This document contains no calculations or measurements, only machine-learned estimates of what each named method would give. Some random noise has been added.

What does ML-HSE give for the complex binding energy (neutral defects, positive = bound) of a B–La defect pair (B(Si)–La(Si)) in Si (silicon)? 0.8 eV.
ML-HSE puts the association energy (isolated defects minus complex) for neutral defects for a substitutional Ga dopant paired with a substitutional C dopant in diamond-cubic germanium (#227) at 0.3 eV.
For reference, the ML-HSE binding energy (positive if they attract) (between neutral defects) for the (Sn(Si) + H(Si)) complex in zinc blende SiGe (F-43m, no. 216, atomically ordered alloy) is 0.6 eV.
The ML-HSE prediction for the interstitial trapping energy (energy before capture minus energy after, neutral charge states throughout) of a single N3V defect in diamond-cubic Ge (Fd-3m) with an extra manganese atom between lattice sites attached is about 1.9 eV.
Estimated binding energy for neutral defects (energy released on pairing) for a complex of Zn incorporated on the Ge sublattice and Cr incorporated on the Ge sublattice in zinc blende Si0.5Ge0.5 (No. 216, ordered alloy phase) (ML-HSE): 0.7 eV.
If you need the vacancy-dopant cluster binding energy (amount by which the neutral cluster lies below all its isolated neutral parts) for a complex of one vacancy and three B and one Be on adjoining lattice sites in silicon-I, ML-HSE gives about 3.21 eV.
For Ni on Ge's site next to Y on Ge's site in zinc-blende SiGe (F-43m, an ordered alloy), the association energy (> 0 is attractive) for neutral defects at the ML-HSE level of theory is 1.4 eV.
Entry for La on Si's site next to Re on Si's site in diamond cubic Si (Fd-3m): ML-HSE complex binding energy for neutral pair from neutral constituents (isolated defects minus complex) = 2.4 eV.
For the Nb_i defect added to a vacancy decorated with one Ge on adjacent substitutional sites in silicon (Si), ML-HSE gives the interstitial binding energy (relative to the existing neutral cluster and a distant neutral interstitial, positive if bound) as 3.1 eV.
This section concerns a vacancy of Ge next to interstitial Au in diamond-cubic Ge (Fd-3m), whose binding energy E_b (neutral pair from neutral constituents, isolated defects minus complex) in ML-HSE is 3.56 eV.
The ML-HSE data give the cluster binding energy (isolated neutral vacancy and dopants minus the neutral cluster) for a monovacancy with two Ge and two Sb substituted in its first shell in diamond cubic Si as 4.15 eV.
In the ML-HSE description of Fe on Ge's site next to Nb on Si's site in zinc-blende SiGe (F-43m, an ordered alloy), the binding energy Eb (isolated defects minus complex) for neutral defects is 2.2 eV.
For F(i)-Fe(Ge) in Ge, the binding energy (positive if bound) for neutral pair from neutral constituents expected from ML-HSE is 1.3 eV.
Using ML-HSE, we find that the association energy (neutral pair from neutral constituents, isolated defects minus complex) for the complex formed by Se replacing Ge and the S interstitial in zinc-blende SiGe (an ordered alloy) is 1.53 eV.
The entry for Zr on Ge's site next to interstitial Pd in diamond-cubic Ge (Fd-3m) records the ML-HSE pair binding energy (positive if bound) for neutral defects as about 1.63 eV.
